{"formula": "amorphous Zr0.33N0.32Si0.19H0.16 (ρ = 2.138 g/cm³)", "xc": "ML-r²SCAN", "remark": "a learned potential made the glass", "ε_s": 17.0}
{"formula": "Mg2CdSe3", "sg": "Cc", "case": "Se on Cd's site", "xc": "ML-HSE", "remark": "further charges may be stable", "(1+/0) donor level above the valence band [eV]": 0.81}
{"formula": "CaGeO2", "sg": "Pmmn, No. 59", "xc": "ML-r²SCAN+U", "shear modulus of elasticity [GPa]": 29.0}
{"formula": "P4/mmm Ca3BN3(110) on Fd-3m C(100), fit 3", "xc": "ML-r²SCAN+rVV10 with HSE06 band edges", "VBO (Ca3BN3 relative to C) [eV]": 0.68}
{"formula": "Ti2S", "sg": "P-31m", "xc": "ML-r²SCAN", "remark": "without LO-TO splitting", "highest optical phonon frequency at Γ [cm⁻¹]": 400}
{"formula": "(150) IrSn3 surface", "sg": "Cmce, No. 64", "xc": "ML-r²SCAN", "E_vac − E_F [eV]": 4.36}
{"formula": "RhSbSe", "sg": "P2_13, No. 198", "case": "As at the Se position, at the allowed chemical potentials that minimize its formation energy", "xc": "ML-r²SCAN with HSE06 band edges", "remark": "further charges may be stable", "formation energy with the Fermi level at midgap [eV]": 0.46}
{"formula": "Br4Cl5O", "sg": "Immm, No. 71", "case": "neutral Cl monovacancy, Cl-rich chemical potentials", "xc": "ML-r²SCAN", "energy of formation [eV]": 0.35}
{"formula": "radium carbonate", "sg": "Pnma, No. 62", "case": "paired C-on-O and O-on-C antisites, charge: 0", "xc": "ML-r²SCAN", "E_f (close antisite pair) [eV]": 9.97}
{"formula": "beta-wolfram", "case": "isolated Pd solute atom", "xc": "ML-r²SCAN", "impurity solution energy relative to its pure element [eV]": 0.66}
{"formula": "AgFe9Hf6In5Ir3", "sg": "Pmn2_1, No. 31", "xc": "ML-r²SCAN", "heat of formation [eV atom⁻¹]": -0.26}
{"formula": "La2MnVS6", "sg": "P21/c", "xc": "ML-HSE06 with spin-orbit coupling", "estimated electronic band gap [eV]": 0.64}